{"formula": "Nb4PdSe8", "sg": "#12", "xc": "ML-DFT-r2SCAN", "B [GPa]": 66}